* SrCa3Y2Ni8Zn3Te6 (space group I4/mmm, #139): ML-DFT (PBEsol) compression modulus 65 GPa
* Fe0.74Zr0.16B0.1 metallic glass: ML-DFT (r2SCAN) (remark: a learned potential made the glass; the modulus is about 15% above a fully relaxed glass's) E-modulus 128 GPa